Estimates, from a fitted model

Each compound, then its ML-estimated high-frequency relative permittivity
EuBe₂Sb₂ = 11.7
Ti₀.₉₁V₁.₀₉O₃ (R-3c) = 8.1
Mg₀.₉₆Pd₀.₀₄O = 3.06
Sr₄Co₃F₁₇ = 2.27
CeMnO3 = 6.3
TaCr3S3Br8 = 5.2
Al₀.₆₄In₀.₁₃B₀.₂₁₈₅Mn₀.₀₁₁₅N = 4.45
CoSb1.94As0.06F12 = 2.05